- β-AlInxGa1−xO3 (x = 0.25)/β-AlGaO3 heterostructure, coherently strained to (001)-oriented β-Al1.5In0.5O3: an ML model of a dielectric-dependent hybrid + spin-orbit coupling (remark: this method failed a lab check) conduction-band edge of the second layer above that of the first layer 0.37 eV